According to ML-DFT-HSE06, the (11-20) face of LiC3O3N3H3Cl in R3m (from the bulk band edges) has a VBM depth below vacuum of 8.08 eV.

At the ML-r2SCAN+rVV10 level, the (10-10) face of La3NiInS7 in P6_3 (from the bulk band edges) shows a VBM depth below vacuum of 5.67 eV.

According to ML-DFT-HSE06, the (03-1) face of Na3LiV4As2P6Se24 in P1 (from the bulk band edges) has a VBM depth below vacuum of 6.05 eV.

At the ML-r2SCAN+rVV10 level, the (201) face of Na9Nb5Tl6O20 in P2_1 (from the bulk band edges) shows a VBM depth below vacuum of 4.79 eV.

At the ML-DFT-HSE06 level, the (100) surface of MnS in Pca21 (from the bulk band edges) shows a VBM depth below vacuum of 6.75 eV.

At the ML-r2SCAN+rVV10 level, the (100) face of La2Gd2TeSO4 in C2/c (from the bulk band edges) shows a VBM depth below vacuum of 4.51 eV.

According to ML-r2SCAN+U, the (010) face of hedenbergite (CaFeSi2O6) (from the bulk band edges) has a VBM depth below vacuum of 5.15 eV.

According to ML-DFT-r2SCAN, the (100) face of Ca3In2O5F2 in I4/mmm (from the bulk band edges) has a VBM depth below vacuum of 4.50 eV.

According to ML-DFT-HSE06, the (30-2) face of HoCd2NbO6 in P2_1 (from the bulk band edges) (remark: 4f levels left out) has a VBM depth below vacuum of 7.48 eV.

At the ML-DFT-r2SCAN level, the (001) surface of CeO2 in Pbca (from the bulk band edges) shows a VBM depth below vacuum of 6.53 eV.

At the ML-DFT-HSE06 level, the (302) face of MnRuO4 in P2_1/c (from the bulk band edges) shows a VBM depth below vacuum of 7.29 eV.

According to ML-DFT-r2SCAN, the (010) face of Mn2HfO4 in Pnma (from the bulk band edges) has a VBM depth below vacuum of 4.78 eV.